* I-4 ZnAl2Te4(001) on P63/mmc WSe2(0001): ML-r2SCAN+rVV10 (remark: this method failed a lab check) work of separation 0.28 J m-2
* Pt3Cd/zirconia stack: ML-DFT (r2SCAN) (remark: a learned potential made the glass; this method failed a lab check) effective work function (EWF) 4.68 eV
* monoclinic AlBi2CrO6 in P21/c, (100) surface, from the bulk band edges: ML-r2SCAN+U IP 5.11 eV
* Tl3Mn on amorphous HfO2: ML-DFT (r2SCAN) (remark: a learned potential made the glass) work of adhesion Wad for rigid separation 0.38 J m-2
* amorphous Ga28Si10Se62: ML-r2SCAN+rVV10 (remark: a learned potential made the glass) Young's modulus of elasticity 28.1 GPa
* huntite-type B4Fe3GdO12, temp. 300 K: ML-DFT (r2SCAN) isotopically pure κph 4.0 W/mK
* orthorhombic CdCs2Se4Zr in Fddd, (012) surface: ML-r2SCAN+rVV10 surface energy 0.24 J m-2
* monoclinic Ce2LiNa3S6 in C2/m, (001) surface, from the bulk band edges: ML-DFT (r2SCAN) IP 4.65 eV
* single-layer molybdenum disulfide/ruthenium aluminide (110): ML-r2SCAN+rVV10 with HSE06 band edges (remark: this method failed a lab check) n-type barrier height 0.79 eV
* orthorhombic B3FMg5O9 in Pnma, Se incorporated on the F sublattice (SeF), at the chemical potential limit most favorable to the defect: ML-r2SCAN with HSE06 band edges (remark: further charges may be stable) formation energy ΔEf with the Fermi level at the center of the bandgap 3.92 eV
* hexagonal B8Os6Ta7 in P6/m, B_i migration, path: the easiest: ML-r2SCAN on a learned potential's paths migration barrier Em 0.79 eV
* tetragonal GaMg2Ti in P4/mmm: ML-DFT (r2SCAN) G 54 GPa
* melt-quenched amorphous Ca14.5Ti13Zr10.7O61.8: ML-r2SCAN with HSE06's shift (remark: a learned potential made the glass; this method failed a lab check) estimated Tauc band gap 4.59 eV
* cubic Cr in Im-3m, dilute Al dopant: ML-DFT (r2SCAN) E_sol relative to the pure solute element -0.40 eV
* Mg0.6Hf0.4O1.4 gate dielectric on 4H-SiC: ML-r2SCAN with hybrid band edges (remark: a learned potential made the glass; this method failed a lab check) conduction band offset (Mg0.6Hf0.4O1.4 minus 4H-SiC) 0.53 eV
* monoclinic AsCeP4 in P21/m, (001) surface: ML-r2SCAN+D4 IP 4.47 eV
* monoclinic Ag2MgS2Si2Te4 in C2, (11-1) surface, from the bulk band edges: ML-DFT (r2SCAN) IP 5.62 eV
* cubic Zn in Fm-3m, dilute Se dopant: ML-DFT (r2SCAN) E_sol relative to the pure solute element 0.70 eV
* orthorhombic AlMgO4 in Cmmm, neutral missing O atom (VO), oxygen chemical potential at its upper limit: ML-DFT (r2SCAN) energy of formation 0.20 eV
* bilayer MoZnTeO6: ML-r2SCAN+rVV10 (remark: this method failed a lab check) work of separation 0.539 J m-2
* orthorhombic GeO5SiZn in Pnma: ML-DFT (r2SCAN) mean κ_lat at 300 K with no phonon–isotope scattering (r2SCAN phonon BTE) 3.9 W/mK
* trigonal La4PSSb2 in P3m1: ML-r2SCAN+rVV10 E_f -1.78 eV atom⁻¹
* triclinic Ba2IrN2O8Sm3Zr in P-1: ML-DFT (r2SCAN) effective mass of electrons 5.6 m_e
* Na4Zn3Cd3S8 in P63mc: ML-hybrid DFT (HSE06) electronic dielectric constant 4.49
* monoclinic Ge3Ni2O8 in C2/m, (31-1) surface, from the bulk band edges: ML-DFT (r2SCAN) IP 7.28 eV
* SrPb2O5 in Pbam: ML-DFT (r2SCAN) αV/3 at 300 K 9.4 ppm/K
* Na2TeO4 in P4122: ML-DFT (r2SCAN) mean κ_lat at 300 K with no phonon–isotope scattering (r2SCAN phonon BTE) 2.75 W/mK
* CuZn(110) on molybdenum mononitride (10−10): ML-r2SCAN+rVV10 (remark: this method failed a lab check) work of separation 1.94 J m-2
* triclinic Al3BiBr2Eu2O8 in P-1: ML-r2SCAN and PBEsol+U static εr 15.2
* orthorhombic Ca2F6Ni in Cmce: ML-DFT (r2SCAN) effective mass of electrons 27.2 m_e
* tetragonal AlHf2LiSi5 in P4/mbm, (221) surface: ML-DFT (r2SCAN) surface energy 1.25 J m-2
* VPt in contact with silicon(110), with Sb segregated at the interface: ML-r2SCAN with HSE06 band edges (remark: this method failed a lab check) n-type barrier height 0.50 eV